Machine-learning estimates, not calculations

Task: estimate the ML-estimated r2SCAN result for vacancy-mediated S diffusion in ZrN [Fm-3m] (rock-salt, on N's site, paired with a vacancy of N).
Answer: migration barrier 3.93 eV

Q: What does surrogate HSE06 give for the interstitial Ti atom, q = +3 in Si3N4 [P63/m] (β-phase)?
A: The long-range migration barrier is 0.73 eV.

Task: estimate the ML-predicted r2SCAN result for Cr atom at an interstitial site in charge state +3 in ZrO2 [P42/nmc] (tetragonal).
Answer: kinetic barrier to long-range diffusion 2.4 eV

Task: estimate the estimated HSE06 result for I interstitial, q = -1 in Sc2O3 (bixbyite).
Answer: kinetic barrier to long-range diffusion 1.66 eV

Q: What does ML-estimated r2SCAN give for the +3 state of interstitially diffusing P in ZnTe [F-43m] (zinc-blende)?
A: The migration energy is 0.99 eV.

Q: What does ML-estimated HSE06 give for interstitial Ga diffusion in LiTaO3 [R3c] (rhombohedral, charge +3)?
A: The rate-limiting migration barrier is 1.99 eV.

Task: estimate the ML-r2SCAN result for N on interstitial sites [+3] in rhombohedral LaAlO3.
Answer: energy barrier for diffusion (excluding formation) 1.02 eV

Q: What does ML-predicted r2SCAN give for the interstitial I atom with charge -1 in La2O3 (hexagonal)?
A: The energy barrier for diffusion (excluding formation) is 0.88 eV.

Task: estimate the ML-predicted HSE06 result for Ba in interstitial configuration [+2] in HfZrO4 (ordered ferroelectric).
Answer: migration enthalpy 1.88 eV

Task: estimate the estimated HSE06 result for Ru in interstitial configuration in charge state 0 in AlAs (zinc-blende).
Answer: hopping barrier for long-range diffusion 1.03 eV

Q: What does ML-r2SCAN give for tungsten migration by the interstitial mechanism in GaSb [F-43m] (zinc-blende, charge +2)?
A: The activation energy for migration is 1.2 eV.

Task: estimate the ML-predicted r2SCAN result for Ta_int carrying total charge 0 in wurtzite GaN.
Answer: migration barrier 1.31 eV

Q: What does ML-predicted r2SCAN give for diffusing Pd interstitials, q = +2 in YF3 (orthorhombic)?
A: The activation energy for migration is 1.82 eV.

Task: estimate the estimated HSE06 result for I on the S site paired with a S vacancy, q = +3 in ZnS [F-43m] (zinc-blende).
Answer: migration barrier 1.92 eV

Q: What does ML-estimated r2SCAN give for migration of interstitial Mn in Ga2O3 [C2/m] (β-phase, charge 0)?
A: The migration barrier is 0.11 eV.

Task: estimate the surrogate HSE06 result for Cu interstitial [+2] in SiC (4H).
Answer: migration energy 1.72 eV